Machine-learning estimates, not calculations

| crystal | method | remark | result |
|---|---|---|---|
| cubic TiC (100) with a cubic CoSi (100) overlayer | ML-predicted r2SCAN+rVV10 | - | work of interfacial separation 3.36 J/m^2 |
| Pnnm Pd2B(010) on I-43m Pd16S7(110) | ML-predicted r2SCAN+rVV10 | - | work of interfacial separation 3.07 J/m^2 |
| hexagonal VB₂ (10-12) with an orthorhombic PtSi (100) overlayer | ML-predicted r2SCAN+rVV10 | - | work of interfacial separation 3.34 J/m^2 |
| rhombohedral InF₃ (10-14) with a tetragonal Ta₂Se (001) overlayer | ML-predicted r2SCAN+rVV10 | this method failed a lab check: work of separation | work of interfacial separation 0.63 J/m^2 |
| tetragonal SnO (001) with a hexagonal FeSn (0001) overlayer | ML-predicted r2SCAN+rVV10 | this method failed a lab check: work of separation | work of interfacial separation 1.16 J/m^2 |
| P4/mmm MnGa(001) on P63mc InN(11-20) | ML-predicted r2SCAN+rVV10 | this method failed a lab check: work of separation | work of interfacial separation 2.68 J/m^2 |
| hexagonal Re (10-10) with a NaCl-type ErAs (100) overlayer | ML-predicted r2SCAN+rVV10 | - | work of interfacial separation 2.77 J/m^2 |
| Pb(111) on MoC(10−11) (tungsten carbide structure) | ML-predicted r2SCAN+rVV10 | this method has passed no lab check, and failed one on pairs that react | work of separation (WoS) 1.84 J/m^2 |